Estimates, from a fitted model

# ML-estimated volume per atom V₀ [Å³]; ML-estimated bulk modulus [gigapascals]; ML-estimated thermal conductivity [W/(m K)]
La<sub>1.97</sub>Pr<sub>0.03</sub>Rh<sub>5</sub>B<sub>4</sub> is 14.13 180 18
MgGeTeH5N is 15.83 17 2.2
K<sub>2</sub>PdBr<sub>1.7</sub>Cl<sub>2.3</sub> is 30.9 14 1.1
CoNi<sub>3</sub>O<sub>6</sub>Zn is 9.67 190 5.5
AsCsBr6 is 34.5 10 0.62
BCoN<sub>2</sub> is 8.38 250 41
C<sub>9</sub>F<sub>6</sub>FeO<sub>2</sub> is 13.44 13 2.6
KGaS2 is 24.9 31 2.8
monoclinic I<sub>3</sub>P<sub>5</sub>Sm<sub>5</sub> (#12) is 28.1 47 1.6
BrC<sub>2</sub>O<sub>2</sub>P is 18.61 9 3.8
Be2Te7Br6 is 31.9 16 1.0
ErSbS4 is 23.4 46 1.5
Na2LiBAs2 is 22.3 24 2.2
monoclinic AgC<sub>3</sub>N<sub>3</sub>Na<sub>2</sub>O<sub>3</sub> (#14) is 14.39 22 1.3
K0.94Rb0.06Pb2Cl5 is 27.8 20 0.51
Cs<sub>2</sub>GeSe<sub>3</sub> is 37.7 14 0.62
CaH4C2Se2N2O2 is 14.37 18 1.6
Ba2NdC2O6F3 is 14.01 68 1.3
BaK<sub>2</sub>O<sub>12</sub>V<sub>4</sub> is 16.74 36 1.5
AlAu<sub>2</sub>Nd is 20.4 100 17
Ba<sub>4</sub>NaAl<sub>2</sub>B<sub>8</sub>Cl<sub>2.95</sub>F<sub>0.05</sub>O<sub>18</sub> is 13.73 64 2.1
CeGe2O6 is 12.37 140 6.6
B<sub>2</sub>O<sub>9</sub>Ta<sub>2</sub> is 9.02 270 17
NaNbO4Rb2 is 18.99 38 1.0